Estimated by a model fitted to DFT

formula	theory	remark	result
hexagonal Ta2AlC(0001)/cubic AuZn(110) junction	estimated r²SCAN+rVV10	-	work of interfacial separation 4.02 J/m2
P4/mmm MnIr(112) on I-42d CuGaSe2(110)	estimated r²SCAN+rVV10	this method failed a lab check: work of separation	work of interfacial separation 2.14 J/m2
cubic BeSe(100)/orthorhombic ZnSiN2(010) junction	estimated r²SCAN+rVV10	-	work of interfacial separation 2.15 J/m2
rhombohedral NiS(11-20)/rhombohedral AlF3(11-20) junction	estimated r²SCAN+rVV10	this method failed a lab check: work of separation	work of interfacial separation 0.29 J/m2
hexagonal TiSe(10-10)/cubic Fe(110) junction	estimated r²SCAN+rVV10	-	work of interfacial separation 2.88 J/m2
perovskite SrBiO3(10-1)/tetragonal GeO2(110) junction	estimated r²SCAN+rVV10	-	work of interfacial separation 2.02 J/m2
Os(0001)/Mo-terminated cubic perovskite-type SrMoO3(001) stack	estimated r²SCAN+rVV10	this method has passed no lab check, and failed one on pairs that react	work of separation (WoS) 2.93 J/m2
hexagonal Pd2Si(10-10)/tetragonal MoO2(100) junction	estimated r²SCAN+rVV10	-	work of interfacial separation 1.33 J/m2
Rh(111) on MgB2(10−11) (aluminium diboride structure)	estimated r²SCAN+rVV10	this method has passed no lab check, and failed one on pairs that react	work of separation (WoS) 4.2 J/m2
rhombohedral Ge4As2Te7(0001)/cubic Cs2TeCl6(111) junction	estimated r²SCAN+rVV10	-	work of interfacial separation 0.21 J/m2
fcc Pb(111)/tetragonal Ba2ZnN2(101) junction	estimated r²SCAN+rVV10	this method failed a lab check: work of separation	work of interfacial separation 0.8 J/m2
P6/mmm CoSn(10-10) on Pbcn CaNb2O6(100)	estimated r²SCAN+rVV10	this method failed a lab check: work of separation	work of interfacial separation 0.66 J/m2
tetragonal VNi3(101)/antiperovskite Ti3AlN(100) junction	estimated r²SCAN+rVV10	-	work of interfacial separation 4.39 J/m2
I41/amd Zr9S2(001) on Pnma TiSi(210)	estimated r²SCAN+rVV10	-	work of interfacial separation 3.17 J/m2
monoclinic SrBi2O4(100)/orthorhombic Ag2O3(010) junction	estimated r²SCAN+rVV10	-	work of interfacial separation 1.01 J/m2
cubic Nb3Al2C(110)/fcc Pt(110) junction	estimated r²SCAN+rVV10	-	work of interfacial separation 5.51 J/m2